Machine-learning estimates, not calculations

Within estimated HSE06, tungsten substituting for zirconium paired with lanthanum substituting for zirconium in m-zirconia (remark: shallow levels aren't counted) is found to have a (2+/1+) level relative to the valence band maximum of 0.44 eV.
Within surrogate HSE06, Si on B's site next to Sr on B's site in h-BN (space group P63/mmc) (remark: shallow levels aren't counted) is found to have a (2+/1+) level relative to the valence band maximum of 0.62 eV.
Interstitial silicon paired with interstitial silicon in diamond cubic silicon was studied in ML-HSE06 (remark: shallow levels aren't counted), where its (1+/0) level relative to the valence band maximum equals 0.37 eV.
Oxygen at an interstitial site paired with magnesium substituting for gallium in wurtzite gallium nitride (space group P6_3mc, #186) was studied in ML-HSE06 (remark: shallow levels aren't counted), where its (1−/3−) level relative to the valence band maximum equals 3.13 eV.